| formula | symmetry | system | functional | remark | result |
|---|---|---|---|---|---|
| film of CoAl(110) on matlockite-type BiOCl(001) | - | - | ML-r2SCAN+rVV10 with HSE06 band edges | - | n-type Schottky barrier 0.0 eV |
| Ti5InAl4 | P4/m | - | ML-r²SCAN | - | bulk modulus B0 114 GPa |
| monolayer HfS2 on Sn(101) | - | - | ML-r2SCAN+rVV10 with HSE06 band edges | this method failed a lab check | n-type Schottky barrier 0.3 eV |
| amorphous SiO2/HfO2 with a mixed-oxide dipole layer (75% Be, 25% C) | - | - | ML-r²SCAN | a learned potential made the glass; this method failed a lab check; the HfO2 is largely crystalline | threshold-voltage change (ΔVTH) 0.06 V |
| monolayer α-In2Se3 (tetrahedral In down) on Ru(0001) | - | - | ML-r2SCAN+rVV10 | - | ideal work of separation (unrelaxed) 2.2 J m-2 |
| film of Cu3Au(111) on Pb-terminated tetragonal perovskite-type PbTiO3(100) | - | - | ML-r2SCAN+rVV10 with HSE06 band edges | - | n-type Schottky barrier 1.4 eV |
| (001)-oriented C17H18O3S surface | P-1, no. 2 | from the bulk band edges | ML-r²SCAN | - | VBM depth below vacuum 5.2 eV |
| O16P3 | C2/c | (21-1) surface | ML-r²SCAN | - | specific surface energy 0.2 J m-2 |
| La4Er2Si3Se3 | I4_1/amd, no. 141 | - | ML-r²SCAN | - | bulk modulus B0 70 GPa |
| (10-10)-oriented CsNi5 surface | P6/mmm, no. 191 | - | ML-r²SCAN | - | specific surface energy 0.5 J m-2 |
| a-Pt30Ti22Zr48 | - | - | ML-r²SCAN | a learned potential made the glass | ΔEf -0.6 eV/atom |
| a-Al0.5Si0.5N1.17/4H-SiC insulator-semiconductor interface | - | - | ML-r2SCAN with hybrid band edges | a learned potential made the glass; this method failed a lab check | CBM of Al0.5Si0.5N1.17 relative to 4H-SiC 0.9 eV |
| (001)-oriented Ca3Pd4S4 surface | Pmmm, no. 47 | - | ML-r²SCAN | - | specific surface energy 0.7 J m-2 |
| Li3Mg2ZnAs3 | P3m1, no. 156 | Li vacancy (VLi) | ML-DD-RSH-CAM | further charges may be stable | transition level ε(0/-) measured from the VBM 0.0 eV |
| Cr4MoSb4 | I4/m, no. 87 | - | ML-r²SCAN | - | bulk modulus B0 59 GPa |
| film of Ti(0001) on rock salt-type LiF(001) | - | - | ML-r2SCAN+rVV10 with HSE06 band edges | - | n-type Schottky barrier 4.6 eV |
| Mg2GeSe2S2 | Cm | - | ML-r2SCAN+rVV10 | - | orientation-averaged linear expansion coefficient α(300 K) 8 ppm/°C |
| Sr2Pt3O8 | R-3m, no. 166 | - | ML-r2SCAN+U | without LO-TO splitting | top zone-centre optical mode 615 1/cm |
| TiGa3(001)/GaSb(100) | - | - | ML-r2SCAN+rVV10 | this method failed a lab check | work of separation 1.9 J m-2 |
| (121)-oriented Mg5CuAg6 surface | Immm, no. 71 | - | ML-r²SCAN | - | specific surface energy 1.0 J m-2 |
| K4Ti3S14 | C2/c | (100) surface | ML-r²SCAN | - | specific surface energy 0.2 J m-2 |
| Pd | Fm-3m | dilute Hf solute | ML-r²SCAN | - | enthalpy of solution from the pure element -3.8 eV |
| K2Pt(110)/CuInTe2(110) stack | - | - | ML-r2SCAN+rVV10 with HSE06 band edges | - | VBM of K2Pt relative to CuInTe2 -0.8 eV |
| Ag2ScAlS4 | I-4, no. 82 | - | ML-r²SCAN | without LO-TO splitting | top zone-centre optical mode 423 1/cm |